Q: What does ML-r2SCAN with HSE06's shift give for amorphous Si60La33B7 oxide (remark: a learned potential made the glass; this method failed a lab check)?
A: The predicted Tauc gap is 6.5 eV.

Q: What does ML-r2SCAN with HSE06's shift give for amorphous iron-germanium-arsenic-sulfur (16 at.% Fe, 36 at.% Ge, 19 at.% As and 29 at.% S) (remark: a learned potential made the glass; this method failed a lab check)?
A: The predicted Tauc gap is 1.1 eV.

Task: estimate the ML-r2SCAN with HSE06's shift result for amorphous Si/Y-doped ZrO2 (12 cation % Si and 8 cation % Y) (remark: a learned potential made the glass; this method failed a lab check).
Answer: predicted Tauc gap 5.2 eV

Q: What does ML-r2SCAN with HSE06's shift give for amorphous Al34.5B5.5Y5.5O27.3N27.3 (remark: a learned potential made the glass; this method failed a lab check)?
A: The predicted Tauc gap is 4.4 eV.